Estimated by a model fitted to DFT

surrogate HSE06 predicts that Ba on Zn's site next to Mn on In's site in InGaZnO4 (space group P2/m) (an ordered alloy) (remark: shallow levels aren't counted) has a (+2/+1) level measured from the valence band maximum of 0.4 eV. ML-HSE06 gives the Li_Sc-H_i complex in cubic Sc2O3 (space group Ia-3) (remark: shallow levels aren't counted) a -1/-3 charge-state transition energy above the VBM of 4.61 eV. ML-estimated HSE06 gives a vacancy left by a missing Zr atom immediately neighbouring a single La atom replacing Hf in HfZrO4 (space group Pc) (an ordered alloy) (remark: shallow levels aren't counted) a E(-2/-3) − E_VBM of 1.91 eV. estimated HSE06 gives a vacancy of Ga next to a vacancy of Ga in beta-Ga2O3 (space group C2/m) (remark: shallow levels aren't counted) a transition level above valence band (0/-2) of 1.9 eV. ML-r2SCAN predicts that K interstitial with charge +1 in Cu2O (cuprite) has an activation energy for migration of 0.5 eV. estimated HSE06 gives interstitial As in charge state -1 in zircon, ZrSiO4 a migration barrier of 0.64 eV. surrogate HSE06 gives B on Hf's site next to interstitial F in monoclinic HfO2 (space group P21/c) a stabilization energy of the pair in B_Hf(-1) + F_i(0) → B_Hf–F_i(-1) of 1.04 eV. ML-predicted r2SCAN gives the +2 state of the Sn interstitial in zinc-blende CdTe a migration barrier of 0.9 eV. ML-predicted HSE06 gives La substituting for Ga directly beside one H atom in an interstitial position in wurtzite GaN (space group P63mc) a charge-conserving binding energy for La_Ga(0) + H_i(+1) → La_Ga–H_i(+1) of 0.66 eV. estimated HSE06 gives Hf in place of one Si atom beside substitutional C on the Si sublattice in 3C-SiC a charge-conserving binding energy for C_Si(0) + Hf_Si(0) → C_Si–Hf_Si(0) of 0.23 eV. estimated HSE06 gives C on O's site next to Ti on Hf's site in hafnon, HfSiO4 a binding energy (positive if they attract) (C_O(-2) + Ti_Hf(-1) → C_O–Ti_Hf(-3)) of -0.61 eV. ML-estimated r2SCAN gives Cr(i) in charge state +3 in Si2N2O (orthorhombic) a long-range migration barrier of 0.7 eV.